According to ML-r2SCAN, W24Mo7Al [Fm-3m] has a ΔEf of 0.01 eV atom⁻¹.
At the ML-r2SCAN level, the (01-15) facet of AlCu4 intermetallic [R-3m] shows a WF of 4.70 eV.
At the ML-r²SCAN with hybrid band edges level, the GaN–amorphous Nd0.8P0.2O1.7 interface (remark: a learned potential made the glass; this method failed a lab check; 4f levels left out) shows a conduction-band offset (Nd0.8P0.2O1.7 minus GaN) of 2.18 eV.
At the ML-r2SCAN level, ZrIr3 on AlGaN2(10-10) shows an areal energy density of the interface of 1.69 J m⁻².
According to ML-r²SCAN+rVV10, C5H5BF4KNO [Pbcm] has an effective mass of holes of 6.0 m_e.
At the ML-RPBE level, the (100) facet of Ca4AgIn12 intermetallic [Im-3m] shows a ΔE_N (RPBE) of 0.32 eV.
At the ML-r²SCAN+rVV10 level, a (201)-oriented Fr4RbIBr7 surface [Cmmm] shows a VBM depth below vacuum of 5.33 eV.
At the ML-r2SCAN level, the yttrium ruthenium oxide Y31RuO32 [I4mm] shows a shear modulus μ of 78 GPa.